Task: estimate the ML-r²SCAN result for molybdenum-bismuth-germanium glass (65 at.% Mo, 18 at.% Bi and 17 at.% Ge) (remark: a learned potential made the glass).
Answer: static k value 19.3

Q: What does ML-r²SCAN give for amorphous Cs12Ge22Se66 (remark: a learned potential made the glass)?
A: The static k value is 9.0.

Task: estimate the ML-r²SCAN result for amorphous Si0.64Al0.3Ta0.06O1.88 (remark: a learned potential made the glass).
Answer: static k value 5.02

Task: estimate the ML-r²SCAN result for amorphous Ta79Hf17Nb4 oxide (remark: a learned potential made the glass).
Answer: static k value 18.7

Q: What does ML-r²SCAN give for amorphous Ca79Ti17Si4 oxide (remark: a learned potential made the glass)?
A: The static k value is 14.4.

Q: What does ML-r²SCAN give for amorphous germanium-tellurium-sulfur (15 at.% Ge, 80 at.% Te and 5 at.% S) (remark: a learned potential made the glass)?
A: The static k value is 29.7.

Q: What does ML-r²SCAN give for amorphous Y₂₄.₁Sc₁₂.₁Ta₂.₇O₆₁.₁ (remark: a learned potential made the glass)?
A: The static k value is 19.6.

Q: What does ML-r²SCAN give for amorphous hafnium-iron-silicon-nitrogen (14 at.% Hf, 5 at.% Fe, 72 at.% Si and 9 at.% N, 2.233 g/cc) (remark: a learned potential made the glass)?
A: The static k value is 17.8.

Q: What does ML-r²SCAN give for amorphous Al₃₄.₁Hf₉.₁O₃₁.₈N₂₅ (remark: a learned potential made the glass)?
A: The static k value is 12.3.

Task: estimate the ML-r²SCAN result for amorphous Al₃₃.₃Na₁₁.₁O₅₅.₆ (remark: a learned potential made the glass).
Answer: static k value 7.7

Task: estimate the ML-r²SCAN result for amorphous In76Cu18Zn6 oxide (remark: a learned potential made the glass).
Answer: static k value 15.8

Task: estimate the ML-r²SCAN result for amorphous titanium-silicon-tellurium (43 at.% Ti, 21 at.% Si and 36 at.% Te) (remark: a learned potential made the glass).
Answer: static k value 18.5

Q: What does ML-r²SCAN give for amorphous W₁₆.₂Ti₇.₈Hf₃.₉O₇₂.₁ (remark: a learned potential made the glass)?
A: The static k value is 13.7.

Task: estimate the ML-r²SCAN result for amorphous S38Si9Te53 (remark: a learned potential made the glass).
Answer: static k value 21.4

Task: estimate the ML-r²SCAN result for amorphous Te₁₇.₇Ti₇.₄Nb₇.₁O₆₇.₈ (remark: a learned potential made the glass).
Answer: static k value 25.1

Q: What does ML-r²SCAN give for amorphous P₂₁.₄Te₅.₇Si₂.₇O₇₀.₂ (remark: a learned potential made the glass)?
A: The static k value is 8.3.